According to ML-r²SCAN+U+rVV10, Cs2TcCl6 (Cccm) (remark: without LO-TO splitting) has a highest phonon wavenumber at q = 0 (without LO–TO splitting) of 342 cm-1.
At the ML-r²SCAN+U level, CaAu2O4 (I41/amd) (remark: without LO-TO splitting) shows a highest phonon wavenumber at q = 0 (without LO–TO splitting) of 642 cm-1.